Surrogate-model predictions

Crystal  Symmetry  System  Method  Remark  Result
monoclinic ZrO2  -  one Cu atom in place of a host Zr atom as a nearest neighbour of the Cl-on-O substitution  surrogate HSE06  shallow levels aren't counted  E(+3/+1) − E_VBM 0.74 eV
4H-SiC  -  K at an interstitial site in the first coordination shell of the F_i defect  ML-estimated HSE06  shallow levels aren't counted  +2/0 ionization level above the VBM 0.55 eV
monoclinic HfO2  P21/c  W_Hf-C_i pair  surrogate HSE06  shallow levels aren't counted  energy of the -1/-2 transition above the valence band top 4.21 eV
cubic BAs  -  Na on the B site next to an extra, interstitial Be atom  ML-predicted HSE06  shallow levels aren't counted  -1/-2 ionization level above the VBM 1.25 eV
quartz-type GeO2  -  Ga_O-K_i complex  estimated HSE06  shallow levels aren't counted  transition level above valence band (+2/+1) 2.61 eV
HfSiO4  I41/amd  Fe on Si's site next to P on Si's site  ML-estimated HSE06  shallow levels aren't counted  ε(+3/+2) referenced to the valence band edge 0.16 eV
beta-Si3N4  P63/m  C on the Si sublattice immediately neighbouring one Zr atom in place of a host Si atom  estimated HSE06  shallow levels aren't counted  E(-3/-4) − E_VBM 5.29 eV
β-Ga2O3  C2/m  complex of Mo substituting for Ga and interstitial N  estimated HSE06  shallow levels aren't counted  transition level above valence band (0/-1) 3.79 eV
α-Al2O3  -  As_O-Na_i complex  surrogate HSE06  shallow levels aren't counted  ε(+5/+4) above the valence band maximum 0.34 eV
cubic Sc2O3  Ia-3  C atom occupying an O site beside B at a Sc site  ML-estimated HSE06  shallow levels aren't counted  thermodynamic charge transition level (0/-2) from the valence band 3.65 eV
fluorite CaF2  -  1NN complex of the Cl_i defect with Cr at an interstitial site  estimated HSE06  shallow levels aren't counted  0/-1 charge-state transition energy above the VBM 6.92 eV
CuAu-type InGaAs2  -  substitutional Ca on the Ga sublattice next to Fe in place of one Ga atom, an ordered alloy  surrogate HSE06  shallow levels aren't counted  transition level above valence band (0/-1) 0.13 eV